Machine-learning estimates, not calculations

compound	method	remark	result
cubic SrHg(100)/hexagonal Zr(0001) junction	estimated r2SCAN+rVV10	-	ideal work of separation (W_sep) 2.4 J m⁻²
tetragonal TiH2(101)/hexagonal Zr(10-10) junction	estimated r2SCAN+rVV10	-	ideal work of separation (W_sep) 3.01 J m⁻²
cubic C(110)/orthorhombic GdAlO3(100) junction	estimated r2SCAN+rVV10	-	ideal work of separation (W_sep) 1.81 J m⁻²
orthorhombic Sc2Se3(001)/monoclinic Cu2GeSe3(010) junction	estimated r2SCAN+rVV10	-	ideal work of separation (W_sep) 1 J m⁻²
cubic TaC(100)/tetragonal Ni3P(100) junction	estimated r2SCAN+rVV10	-	ideal work of separation (W_sep) 2.93 J m⁻²
cubic Fe4N(100)/cubic NbO(100) junction	estimated r2SCAN+rVV10	-	ideal work of separation (W_sep) 4.28 J m⁻²
α-Co2Si(101)/body-centered cubic Mo(100) junction	estimated r2SCAN+rVV10	-	ideal work of separation (W_sep) 4.86 J m⁻²
orthorhombic NiSi(111)/orthorhombic Pt3Ge2(100) junction	estimated r2SCAN+rVV10	-	ideal work of separation (W_sep) 3.5 J m⁻²
orthorhombic Cr3C2(001)/tetragonal SnO(001) junction	estimated r2SCAN+rVV10	this method failed a lab check: work of separation	ideal work of separation (W_sep) 1.53 J m⁻²
α-Ta(110)/cubic ZrO2(111) junction	estimated r2SCAN+rVV10	this method failed a lab check: work of separation	ideal work of separation (W_sep) 2.21 J m⁻²
tetragonal SnO2(101)/rhombohedral La4Ti3O12(01-12) junction	estimated r2SCAN+rVV10	-	ideal work of separation (W_sep) 1.41 J m⁻²
tetragonal TaP(001)/tetragonal Sr4P2O(110) junction	estimated r2SCAN+rVV10	this method failed a lab check: work of separation	ideal work of separation (W_sep) 1.46 J m⁻²
chalcopyrite MgGeAs2(001)/cubic AlAs(110) junction	estimated r2SCAN+rVV10	-	ideal work of separation (W_sep) 1.37 J m⁻²
Pd(001)/HfSi2(111) interface	estimated r2SCAN+rVV10	this method has passed no lab check, and failed one on pairs that react	separation work 4.43 J m⁻²
cubic Laves phase YNi2(100)/cubic Sr3SnO(100) junction	estimated r2SCAN+rVV10	-	ideal work of separation (W_sep) 2.34 J m⁻²
tetragonal TiAl(110)/tetragonal Nb4O5(100) junction	estimated r2SCAN+rVV10	-	ideal work of separation (W_sep) 3.05 J m⁻²
hexagonal NbN(10-11)/monoclinic YTaO4(001) junction	estimated r2SCAN+rVV10	this method failed a lab check: work of separation	ideal work of separation (W_sep) 2.31 J m⁻²
hexagonal Co(10-11)/orthorhombic ScAlN2(100) [wurtzite (11-20)] junction	estimated r2SCAN+rVV10	this method failed a lab check: work of separation	ideal work of separation (W_sep) 2.41 J m⁻²
cubic Fe4N(100)/hexagonal Cr2AlC(0001) junction	estimated r2SCAN+rVV10	-	ideal work of separation (W_sep) 5.48 J m⁻²
Ni(111) on MoO2(010) (tugarinovite structure)	estimated r2SCAN+rVV10	this method has passed no lab check, and failed one on pairs that react	separation work 1.85 J m⁻²
rhombohedral LaAlO3(01-12)/monoclinic Bi2In4S9(001) junction	estimated r2SCAN+rVV10	-	ideal work of separation (W_sep) 0.93 J m⁻²
RuAl(110) on Li2O(111) (antifluorite structure)	estimated r2SCAN+rVV10	this method failed a lab check: a work of adhesion's change between two substrates	separation work 0.72 J m⁻²
I4/mcm BaTe2(100) on Fdd2 Sr3P4(010)	estimated r2SCAN+rVV10	-	ideal work of separation (W_sep) 0.75 J m⁻²
Sr(001)/Pd-terminated PdCoO2(0001) interface	estimated r2SCAN+rVV10	this method has passed no lab check, and failed one on pairs that react	separation work 2.71 J m⁻²